Estimates for ideal, clean interfaces

When cubic SrF2(110)/cubic Ca3PN(110) is calculated with ML-estimated r²SCAN+rVV10, the interfacial work of separation is 0.72 J m⁻².

When hexagonal Ti3SiC2(10-12)/tetragonal InGaSb2(100) [zincblende (110)] is calculated with ML-estimated r²SCAN+rVV10 (remark: this method failed a lab check: work of separation), the interfacial work of separation is 1.49 J m⁻².

We ran ML-estimated r²SCAN+rVV10 on Pnnm PtGe2(010) on F-43m YNiSb(110) (remark: this method failed a lab check: work of separation) and found that its interfacial work of separation is 1.92 J m⁻².

We ran ML-estimated r²SCAN+rVV10 on cubic Cs(100)/hexagonal ZrTe(10-10) and found that its interfacial work of separation is 0.84 J m⁻².

When tetragonal AgGaSe2(101)/tetragonal CuInSe2(101) is calculated with ML-estimated r²SCAN+rVV10, the interfacial work of separation is 0.71 J m⁻².

We ran ML-estimated r²SCAN+rVV10 on P63/mmc MoS2(0001) on I-4 InPS4(100) and found that its interfacial work of separation is 0.19 J m⁻².

When Cr(110) bonded to rutile-type SnO2(110) is calculated with ML-estimated r²SCAN+rVV10 (remark: this method failed a lab check: a work of adhesion's change between two substrates), the interfacial work of separation is 2.86 J m⁻².

When tetragonal CuAl2(110)/rhombohedral PtCoO2(0001) is calculated with ML-estimated r²SCAN+rVV10, the interfacial work of separation is 6.62 J m⁻².